Approximate values from a learned model for real and hypothetical materials (not first-principles results)

ML-r2SCAN with HSE06 band edges gives Ge on Na's site in Na2CdGeS4 (space group I-4) (in the growth that favours it most) (remark: further charges may be stable) an energy of defect formation with the Fermi level at the gap centre of 1.19 eV.
ML-r2SCAN+rVV10 gives AgMg₂ScTe₄ (space group I-4) a modulus of elasticity in shear of 8.6 GPa.
ML-r2SCAN+rVV10 gives Mg12Cu9Sb8As16 (space group I-42m) an unscreened plasma frequency of 2.32 eV.
ML-r2SCANh gives BaCaTi2O6 (space group I4mm) an ε∞ of 5.00.
ML-r2SCAN+rVV10 gives amorphous Al68Ge15P12Si5 oxide (remark: a learned potential made the glass) an energy of formation ΔEf of -2.83 eV atom⁻¹.
ML-r2SCAN+rVV10 gives amorphous B94Al6 oxynitride with 62% N (remark: a learned potential made the glass) an energy of formation ΔEf of -1.52 eV atom⁻¹.
ML-DFT-r2SCAN gives the V₈TaCr₂ (51-1) surface (space group C2/m) a work function of 4.68 eV.
ML-r2SCAN+U predicts that the Cu–Ca exchange defect in CaCu₂Sc₂O₆ (space group C2/m) (charge: 0) has a formation energy of a pair of neighbouring anti-site defects of 0.89 eV.
ML-DFT-r2SCAN predicts that the Th₂Ga₃Si₄ (010) surface (space group Cmce) has a work function of 4.26 eV.
ML-DFT-r2SCAN gives V_Ga[0] in Pt₂RhGa (space group P4/mmm) (Ga-rich) an energy of formation of 2.65 eV.
ML-DFT-r2SCAN predicts that a LaTi/a-HfO₂ gate stack (remark: a learned potential made the glass) has an unrelaxed work of separation of 3.21 J/m2.
ML-r2SCAN+rVV10 with HSE06 band edges predicts that Tm on W's site in WS2 (space group P63/mmc) (remark: further charges may be stable; 4f levels left out) has a (0/−1) CTL above the VBM of 0.16 eV.
ML-r2SCAN+rVV10 with HSE06 band edges gives monoclinic HfO₂ (11-1) covered by tetragonal NbAs (001) (remark: this method failed a lab check) an electron barrier height of 1.41 eV.
ML-DFT-HSE06 predicts that RbPb2InSe4 (space group Cmmm) has a predicted electronic band gap of 0.79 eV.
ML-HSE06+SOC predicts that In0.5Ga0.5As/In0.1875Al0.8125As0.375Sb0.625 on InAs(001) (remark: this method failed a lab check) has a valence band step from In₀.₁₈₇₅Al₀.₈₁₂₅As₀.₃₇₅Sb₀.₆₂₅ to In₀.₅Ga₀.₅As of 0.07 eV.
ML-r2SCAN with HSE06 band edges gives the ReB₂/Si (001) interface (remark: this method failed a lab check) an electron barrier height of 0.48 eV.
ML-r2SCAN+rVV10 gives a neutral Er vacancy in Er6Ge2PSe3 (space group C2/m) (Er-rich) an energy of formation of 3.79 eV.
ML-DFT-r2SCAN predicts that Mg2Tc3Ge (space group P63/mmc) has a bulk modulus of 158 GPa.
ML-r2SCAN+rVV10 gives C13H8BrRh3O (space group P-1) a predicted electronic band gap of 1.36 eV.
ML-DFT (LDA) predicts that SrNiRhGa2 (space group P4/nmm) has an enthalpy of formation of -0.55 eV atom⁻¹.
ML-DFT-r2SCAN predicts that W(SO₃)₂ (space group P2₁/c) has a static εr of 10.0.
ML-DFT-HSE06 predicts that amorphous AlTiSiOx (Al:Ti:Si = 51:28:21) (remark: a learned potential made the glass) has a predicted gap with tail states of 4.40 eV.
ML-DFT-r2SCAN predicts that BaNb8SnO16 (space group Pbam) has an enthalpy of formation of -2.70 eV atom⁻¹.
ML-DFT-r2SCAN gives V_Pd[0] in Mg₆Pd₉Au₂ (space group Cmce) (Pd-rich) an energy of formation of 1.04 eV.